Surrogate-model predictions

Calculations on P63/mmc V2AlC(0001) on Pnma YAlO3(100) with surrogate r2SCAN+rVV10 (remark: this method failed a lab check: work of separation) yield a work of separation of 2.25 J/m².
With surrogate r2SCAN+rVV10, we obtain for CoAl(110) on Sr(0001) a work of separation of 2.11 J/m².
Calculations on Ta4AlC3(0001) on Pt2Te3(0001) with surrogate r2SCAN+rVV10 yield a work of separation of 2.09 J/m².
With surrogate r2SCAN+rVV10, we obtain for R3m BaTiO3(11-20) on C2/m HgCdO2(100) a work of separation of 1.03 J/m².
With surrogate r2SCAN+rVV10, we obtain for AuBr(001) on Pb2ZrTiO6(110) [perovskite (100)] a work of separation of 0.35 J/m².
Calculations on I4/mmm In(110) on Fddd TiSi2(010) with surrogate r2SCAN+rVV10 yield a work of separation of 1.61 J/m².
With surrogate r2SCAN+rVV10, we obtain for NbIr3(110) on YPtSb(110) (remark: this method failed a lab check: work of separation) a work of separation of 3.76 J/m².
With surrogate r2SCAN+rVV10, we obtain for NbIr3(110) on Sr3Sn2O7(100) (remark: this method failed a lab check: work of separation) a work of separation of 1.41 J/m².
With surrogate r2SCAN+rVV10, we obtain for TaSb2(10-1) on BaTe2(100) (remark: this method failed a lab check: work of separation) a work of separation of 0.61 J/m².
Calculations on a CuAu(101) coating on rock salt-structured NbC(110) with surrogate r2SCAN+rVV10 (remark: this method has passed no lab check, and failed one on pairs that react) yield a work of separation of 3.29 J/m².
Calculations on LiPd(0001) on MgBr2(0001) with surrogate r2SCAN+rVV10 (remark: this method failed a lab check: work of separation) yield a work of separation of 0.37 J/m².
Calculations on ZrB2(10-11) on RuAl2(001) with surrogate r2SCAN+rVV10 (remark: this method failed a lab check: work of separation) yield a work of separation of 3.37 J/m².
Calculations on P21/m Nb2Se3(10-1) on Pnnm CaCl2(100) with surrogate r2SCAN+rVV10 (remark: this method failed a lab check: work of separation) yield a work of separation of 0.22 J/m².
With surrogate r2SCAN+rVV10, we obtain for P-6m2 TaN(11-20) on P63mc InN(10-10) (remark: this method failed a lab check: work of separation) a work of separation of 2.39 J/m².
With surrogate r2SCAN+rVV10, we obtain for Pn-3m Cu2O(111) on 6H SiC(0001)A a work of separation of 2.82 J/m².
With surrogate r2SCAN+rVV10, we obtain for KTbS2(10-14) on InP(100) a work of separation of 0.74 J/m².